Machine-learning estimates, not calculations

1. InGaZnO4 (P2/m), nearest-neighbour configuration of substitutional Ca on the Zn site and the K_Ga substitutional defect, an ordered alloy: ML-predicted HSE06 (remark: shallow levels aren't counted) CBM-referenced depth of ε(0/-1) 1.78 eV
2. bixbyite Y2O3, O vacancy next to the Be_i defect: ML-predicted HSE06 (remark: shallow levels aren't counted) +4/+3 transition level relative to the CBM (downward) 3.18 eV
3. ferroelectric orthorhombic HfO2, La-on-Hf substitution and one W atom in place of a host Hf atom side by side: estimated HSE06 (remark: shallow levels aren't counted) depth of the -2/-4 level below the CBM 0.86 eV
4. rutile TiO2 (P42/mnm), Ge on Ti's site next to interstitial C: surrogate HSE06 (remark: shallow levels aren't counted) +2/+1 level below the conduction band minimum 0.98 eV